Ce2MnSe4 (Pc); ML-DFT (r2SCAN); net magnetization: 0.001 μB per atom
MnPtO4 (P21/c); ML-DFT (r2SCAN); vibrational free energy F_vib at T = 100 K: 77.1 meV/atom